These calculated values have been blurred a little, so none is exact

Q: What does approximate HSE06 hybrid DFT give for a pair made of sulfur at the nitrogen position and a gallium monovacancy in gallium nitride (remark: S_N–v_Ga can rearrange into a lower defect)?
A: The binding energy Eb for S_N (q = +1) + V_Ga (q = -1) ⇌ (S_N–V_Ga) (q = 0) (positive means attraction) is 1.96 eV.

Task: estimate the approximate HSE06 hybrid DFT result for a pair made of an oxygen monovacancy and an interstitial hydrogen atom in monoclinic zirconia (P21/c).
Answer: binding energy Eb for Fermi energy at the conduction band edge (positive means attraction) 0.6 eV